Estimated by a model fitted to DFT

At the ML-predicted r2SCAN+rVV10 level, tetragonal Zr3GeO8(101)/monoclinic Lu2WO6(100) shows a work of separation of 2.1 J/m². According to ML-predicted r2SCAN+rVV10, P4/mmm CoPt(001) on Pmmn Cu3Al(001) has a work of separation of 4 J/m². At the ML-predicted r2SCAN+rVV10 level, cubic Mo3Al2C(100)/cubic HoTe(100) shows a work of separation of 2 J/m². At the ML-predicted r2SCAN+rVV10 level, rhombohedral As(0001)/hexagonal BaAgP(0001) (remark: this method failed a lab check: work of separation) shows a work of separation of 0.6 J/m². At the ML-predicted r2SCAN+rVV10 level, cubic Pt(110)/cubic Cu15Si4(110) shows a work of separation of 4.4 J/m². At the ML-predicted r2SCAN+rVV10 level, hexagonal Zn(10-10)/cubic Si(100) (remark: this method failed a lab check: work of separation) shows a work of separation of 1.5 J/m². According to ML-predicted r2SCAN+rVV10, Pm-3m ZrIr3(111) on Pm-3n Mo3Ge(110) has a work of separation of 4.7 J/m². At the ML-predicted r2SCAN+rVV10 level, P63/mmc Be(0001) on I4/mmm In(101) shows a work of separation of 1.4 J/m². At the ML-predicted r2SCAN+rVV10 level, trigonal Ni2In3(10-10)/orthorhombic GeSe(100) (remark: this method failed a lab check: work of separation) shows a work of separation of 1 J/m². According to ML-predicted r2SCAN+rVV10, tetragonal Si3Ge(112) [diamond structure (110)]/monoclinic ZrSe3(001) has a work of separation of 0.7 J/m². At the ML-predicted r2SCAN+rVV10 level, rhombohedral MoS2(0001)/orthorhombic PdF4(100) shows a work of separation of 0.6 J/m². At the ML-predicted r2SCAN+rVV10 level, orthorhombic CaSnO3(001)/cubic Li2S(110) shows a work of separation of 1.4 J/m².